Machine-learning estimates, not calculations

wurtzite ZnO (P63mc), Ag on Zn's site next to Te on O's site by ML-HSE06 → pair binding energy at total charge 0 0.77 eV
monoclinic HfO2, Na in place of one Hf atom paired with an extra, interstitial N atom by ML-predicted HSE06 → fixed-charge binding energy (q = -6) -1.28 eV
quartz-type GeO2, extra Li atom between lattice sites directly beside N at a site normally held by O by ML-HSE06 → neutral-state association energy 3.19 eV
zinc-blende SiGe (F-43m), nearest-neighbor pair of interstitial lithium and a tin atom occupying a germanium site, an ordered alloy by estimated HSE06 → defect-pair binding energy for Sn_Ge(0) + Li_i(+1) → Sn_Ge–Li_i(+1) 0.09 eV
c-In2O3, nearest-neighbor pair of an extra, interstitial Fe atom and Mo replacing an In atom by ML-HSE06 → reaction energy gain for Mo_In(+1) + Fe_i(0) → Mo_In–Fe_i(+1) 0.27 eV
A-type La2O3, single Si atom replacing La next to C substituting for La by ML-HSE06 → binding energy of the complex formed via C_La(-5) + Si_La(+1) → C_La–Si_La(-4) 1.27 eV
c-Si, nearest-neighbour configuration of an extra H atom between lattice sites and an extra Fe atom between lattice sites by ML-estimated HSE06 → binding energy (attraction positive) for Fe_i(0) + H_i(+1) → Fe_i–H_i(+1) 0.71 eV
wurtzite AlN, complex of Mo at a site normally held by Al and S substituting for N at nearest-neighbour separation by ML-estimated HSE06 → binding energy (positive if they attract) (Mo_Al(-2) + S_N(0) → Mo_Al–S_N(-2)) 1.87 eV